Provenance: each value below was estimated by a machine-learned model emulating the named method, and none was calculated or measured. Some random noise has been added.

As for the Na(110)/SrF2(111) (fluorite structure) boundary decorated with S at 1.50 monolayer coverage (remark: this method failed a lab check: a work of adhesion's change between two substrates), the work of separation (relaxed, with the impurity staying on whichever surface gives the lower energy) with ML-estimated r2SCAN+rVV10 comes out at 0.3 J/m².
The predicted bulk-to-interface transfer energy (dopant energy at the best interface site minus that in the semiconductor) for one O atom in an interstitial position at an interface site in the V3Si (A15)/SiGe(110) stack (remark: an idealized interface), using ML-estimated r2SCAN, is about -1.66 eV.
Evaluating the segregation energy (dopant energy at the best interface site minus that inside the semiconductor) for an interstitial Ni atom at the interface of Ir on Ge(001) (remark: an idealized interface) with ML-estimated r2SCAN gives -1.69 eV.
ML-estimated HSE06 neutral-state binding energy for the V_Ca defect directly beside a vacancy on the Ca sublattice in CaF2 (Fm-3m): -0.4 eV.
